Rough figures, taken from calculations and perturbed at random

monoclinic hafnium oxide, Y-N pair (Y_Hf–N_O) | approximate DFT-HSE06 (remark: the host may rearrange around N_O–Y_Hf(+2); the host may rearrange around N_O(+3)) | complex binding energy (positive = bound) for N_O[3+] + Y_Hf[-] → (N_O–Y_Hf)[2+]: 1.26 eV
α-alumina in R-3c, Mg-Mg pair (Mg_Al–Mg_Al) | approximate DFT-HSE06 | complex binding energy (positive = bound) for Mg_Al[-] + Mg_Al[-] → (Mg_Al–Mg_Al)[2-]: -0.35 eV
4H-silicon carbide, H-Mg pair (H_i–Mg_Si) | approximate DFT-HSE06 | complex binding energy (positive = bound) for neutral defects: 3.16 eV
alpha-gallium nitride, Li-B pair (Li_Ga–B_Ga) | approximate DFT-HSE06 (remark: the host may rearrange around B_Ga–Li_Ga(+2)) | complex binding energy (positive = bound) for B_Ga[+] + Li_Ga[+] → (B_Ga–Li_Ga)[2+]: 0.68 eV